ML estimates for real and hypothetical materials (not simulated directly)

- a-ZrO2–CuTc interface, interfacial oxygen 4.5 nm⁻²: ML-r2SCAN meta-GGA (remark: a learned potential made the glass; this method failed a lab check) effective gate work function φm,eff 4.73 eV
- Sr2NiO4 (space group R-3m, rhombohedral): ML-r²SCAN+U predicted E_gap 0.81 eV
- Si0.125Ge0.875/MgS0.4375Se0.5625 heterojunction, coherently strained to (110)-oriented Ge: ML-HSE06 + SOC (remark: this method failed a lab check) conduction band step from Si0.125Ge0.875 to MgS0.4375Se0.5625 0.40 eV
- a-HfO2–La3Si interface, interfacial oxygen 7 nm⁻²: ML-r2SCAN meta-GGA (remark: a learned potential made the glass) work of adhesion Wad for rigid separation 3.38 J/m2
- Pr3Ti4N8 (space group P-62m): ML-r2SCAN meta-GGA (remark: 4f levels left out) predicted E_gap 0.00 eV
- Mo2B/InGaAs2(001) interface: ML-r²SCAN with HSE06 band edges (remark: this method failed a lab check) electron barrier height -0.04 eV
- CuSe2/InAlP2(110) interface: ML-r2SCAN meta-GGA γ_int 0.09 J/m2
- C4H12AlLi (space group P2_1/c, monoclinic): ML-r²SCAN+rVV10 electron effective mass m* 0.76 m_e
- BaPt2As2 (space group P21/m): ML-r2SCAN meta-GGA predicted E_gap 0.00 eV
- ordered InAs0.75P0.25 (space group Pmm2, orthorhombic), H_i center: ML-DD-RSH-CAM (remark: further charges may be stable) (0/+) CTL above the VBM 0.69 eV
- MnPd3Sn (space group P1, triclinic): ML-r2SCAN meta-GGA (remark: without LO-TO splitting) highest optical phonon frequency at Γ 205 cm-1
- Nb2AlC/β-Ga2O3(010) interface: ML-r²SCAN with HSE06 band edges (remark: this method failed a lab check) electron barrier height 0.17 eV
- BaCa2Ni3Ag3F18 (space group C2/c): ML-r2SCAN meta-GGA effective mass of a hole (m*h) 10.1 m_e
- TlGd9O14(01-18) surface (space group R3m, rhombohedral), from the bulk band edges: ML-r2SCAN meta-GGA ionization potential (IP) 4.30 eV
- Ba2NaYSi2O14 (space group Cm), As on Si's site, in the growth that favours it most: ML-r²SCAN with HSE06 band edges (remark: further charges may be stable) ΔHf (EF = E_VBM + Eg/2) 0.71 eV
- Ca5Y2Zn2In9Cu2Pt2 (space group Amm2, orthorhombic): ML-r2SCAN meta-GGA ωp 3.56 eV